compound & symmetry & functional & effective mass (holes) [m₀] \\
\hline
Li2MgCl4 & P4122 & ML-r2SCAN+rVV10 & 3.5 \\
Cs$_8$Zn$_3$BeTi$_4$O$_{16}$ & P1, no. 1 & ML-DFT-r2SCAN & 15.1 \\
AuCu$_3$S$_2$ & Ibam, no. 72 & ML-DFT-r2SCAN & 0.73 \\
La$_2$ZnPtO$_6$ & R$\bar{3}$, no. 148 & ML-DFT-r2SCAN & 1.99 \\
RbTl$_2$NpCl$_6$ & R3, no. 146 & ML-r2SCAN+rVV10 & 38 \\
BiGa$_2$IrO$_8$ & Cmmm, no. 65 & ML-DFT-r2SCAN & 3.5 \\
HfCl$_5$ & P$\bar{1}$, no. 2 & ML-r2SCAN+U+rVV10 & 5.6 \\
CaBeSi$_2$As$_4$ & I$\bar{4}$, no. 82 & ML-r2SCAN+rVV10 & 0.46 \\
K2UBrCl6 & P1 & ML-r2SCAN+U & 18.1 \\
Ca$_4$LaBiTa$_2$O$_{12}$ & P2$_1$, no. 4 & ML-DFT-r2SCAN & 2.85 \\
BaPt(AsO$_4$)$_2$ & C2/m, no. 12 & ML-DFT-r2SCAN & 3.13 \\
TaAlO$_4$ & P$\bar{1}$, no. 2 & ML-DFT-r2SCAN & 4.1 \\